ML-r2SCAN shifted to the HSE06 gap + spin-orbit coupling predicts that RaBi2Se4 (space group Cmcm) has an onset of direct absorption at 10 per μm of 1.35 eV.
ML-r2SCAN shifted to the HSE06 gap gives CuPbWO6 (space group C2/c) an onset of direct absorption at 10 per μm of 2.65 eV.
ML-r2SCAN shifted to the HSE06 gap gives La2U3Bi2WO18 (space group P1) an onset of direct absorption at 10 per μm of 4.17 eV.
ML-r2SCAN+rVV10 shifted to the HSE06 gap predicts that C16H11FO4 (space group P-1) has an onset of direct absorption at 10 per μm of 3.56 eV.
ML-r2SCAN shifted to the HSE06 gap gives Ga(SO4)F (space group P2_1) an onset of direct absorption at 10 per μm of 8.31 eV.
ML-r2SCAN+rVV10 shifted to the HSE06 gap predicts that CdC4O4·2H2O (space group P2_1/c) has an onset of direct absorption at 10 per μm of 4.49 eV.
ML-r2SCAN shifted to the HSE06 gap gives Ga2ScCrS6 (space group P2_1/c) an onset of direct absorption at 10 per μm of 2.85 eV.
ML-r2SCAN shifted to the HSE06 gap + spin-orbit coupling gives LiBi3S5 (space group P-6) an onset of direct absorption at 10 per μm of 1.75 eV.
ML-r2SCAN shifted to the HSE06 gap predicts that CdAl2Ge2O8 (space group P-3) has an onset of direct absorption at 10 per μm of 6.25 eV.
ML-r2SCAN shifted to the HSE06 gap gives Ba16SrLaNbBi6O12 (space group P-1) an onset of direct absorption at 10 per μm of 1.71 eV.
ML-r2SCAN shifted to the HSE06 gap predicts that MnRh2S4 (space group Fd-3m) has an onset of direct absorption at 10 per μm of 2.19 eV.
ML-r2SCAN+U+rVV10 shifted to the HSE06 gap gives ZnMn3O10 (space group P-1) an onset of direct absorption at 10 per μm of 4.07 eV.
ML-r2SCAN+U shifted to the HSE06 gap predicts that BaFe3NiSnO8 (space group P-1) has an onset of direct absorption at 10 per μm of 3.06 eV.
ML-r2SCAN+U shifted to the HSE06 gap gives BaV(NO4)2 (space group F-43m) an onset of direct absorption at 10 per μm of 5.32 eV.
ML-r2SCAN shifted to the HSE06 gap predicts that CuGa(PO4)2 (space group P2_1/m) has an onset of direct absorption at 10 per μm of 1.81 eV.
ML-r2SCAN+rVV10 shifted to the HSE06 gap predicts that Cs3CeY3Te8 (space group R-3m) has an onset of direct absorption at 10 per μm of 2.06 eV.